{"formula": "FNSSiZn", "sg": "Pnma, No. 62", "xc": "ML-r2SCAN+rVV10 and r2SCAN", "average longitudinal optical (LO) phonon energy [meV]": 53.0}
{"formula": "amorphous Sr69Mo31 oxynitride with 57% N", "xc": "ML-r2SCAN+rVV10", "remark": "a learned potential made the glass", "average bond length [Å]": 2.515}
{"formula": "In3La4Pt12Si3", "sg": "C2/m, No. 12", "xc": "ML-r²SCAN", "atomic volume [Å3/atom]": 19.6}
{"formula": "Ca2BeAgGe4O12", "sg": "C2/c", "case": "at 300 K", "xc": "ML-r2SCAN+U", "wave-like tunneling share of κL in percent": 23.5}
{"formula": "Al2Te", "sg": "P4_32_12, No. 96", "case": "vacant Al site (Va_Al)", "xc": "ML-r2SCAN with HSE06 band edges", "remark": "further charges may be stable", "(-1/0) thermodynamic transition level below the conduction band edge [eV]": 1.08}
{"formula": "CrMnPt2", "sg": "P4/mmm, No. 123", "xc": "ML-r²SCAN", "C11 [GPa]": 275}
{"formula": "Hf4GaC2As", "sg": "P-6m2", "xc": "ML-r²SCAN", "550 nm reflectance [%]": 44.9}
{"formula": "Br3Cs3Ge2I9O36Rb", "sg": "P-1, No. 2", "xc": "ML-r²SCAN", "vibrational free energy at 200 K [meV atom⁻¹]": 44.6}
{"formula": "AlCa2O6S", "sg": "P2_1/c, No. 14", "xc": "ML-r2SCAN+U", "vibrational free energy at 100 K [meV atom⁻¹]": 76.8}
{"formula": "Au3Ca2CuZn4", "sg": "P-4m2, No. 115", "xc": "ML-r²SCAN", "Young's modulus E [GPa]": 39.3}
{"formula": "Ba3PbS4", "sg": "Pm-3m, No. 221", "xc": "ML-r2SCAN+rVV10 shifted to the HSE06 gap", "ideal solar conversion efficiency of a 0.5 micron thick PV cell without phonon-assisted absorption [%]": 23.8}
{"formula": "Cr2GaO8SrV", "sg": "C2, No. 5", "xc": "ML-r2SCAN+U+rVV10", "vibrational free energy at 200 K [meV atom⁻¹]": 63.3}